## Dy3Ga4Sm2 [P2_1/c, No. 14]
ML-r2SCAN results
unscreened plasma frequency: 1.53 eV

## Ca6Mn3Ni4Pd2Pt9 [P-4]
ML-r2SCAN results
unscreened plasma frequency: 2.66 eV

## AlCrGa3In3 [Pc, No. 7]
ML-r2SCAN results
unscreened plasma frequency: 3.82 eV

## Ag3Ni3O8Te [C2/m, No. 12]
ML-r2SCAN results
unscreened plasma frequency: 1.47 eV

## PdRhZnZr [F-43m, No. 216]
ML-r2SCAN results
unscreened plasma frequency: 5.18 eV

## Nb4S8Sn [C2/m, No. 12]
ML-r2SCAN+rVV10 results
unscreened plasma frequency: 2.04 eV

## Al8Si [I4/mmm, No. 139]
ML-r2SCAN results
unscreened plasma frequency: 9.91 eV

## Al8Ca3PdPt4Ta [Pnc2, No. 30]
ML-r2SCAN results
unscreened plasma frequency: 3.63 eV

## Sc2Pd5Ge [Pbam]
ML-r2SCAN results
unscreened plasma frequency: 2.80 eV

## CuInSr [P2/m, No. 10]
ML-r2SCAN results
unscreened plasma frequency: 3.94 eV

## As4CaMg [C2/m, No. 12]
ML-r2SCAN results
unscreened plasma frequency: 1.54 eV

## HfNZr [P3m1, No. 156]
ML-r2SCAN results
unscreened plasma frequency: 3.88 eV